Machine-learning estimates, not calculations

tetragonal GeO2 (100) deposited on chalcopyrite CuAlTe2 (110) | surrogate r2SCAN+rVV10 | work of separation 0.87 J/m²
monoclinic Ir4Si5 (001) deposited on AlB2-type YSi2 (11-20) | surrogate r2SCAN+rVV10 | work of separation 2.35 J/m²
hexagonal K3Bi (0001) deposited on rhombohedral MgPSe3 (0001) | surrogate r2SCAN+rVV10 | work of separation 0.33 J/m²
triclinic HfZrO4 (101) [baddeleyite (-101)] deposited on tetragonal SrO2 (001) | surrogate r2SCAN+rVV10 | work of separation 1.21 J/m²
TiSi2 (001) [Fddd] deposited on hexagonal Ru (10-11) | surrogate r2SCAN+rVV10 | work of separation 5.48 J/m²
hexagonal AuSn (10-10) deposited on tetragonal Ti5Se4 (110) | surrogate r2SCAN+rVV10 | work of separation 0.94 J/m²
AlB2-type YSi2 (11-20) deposited on cubic NaCl (110) | surrogate r2SCAN+rVV10 (remark: this method failed a lab check: work of separation) | work of separation 0.37 J/m²
tetragonal K2PdCl4 (201) deposited on monoclinic Ca3V2O8 (100) | surrogate r2SCAN+rVV10 | work of separation 0.48 J/m²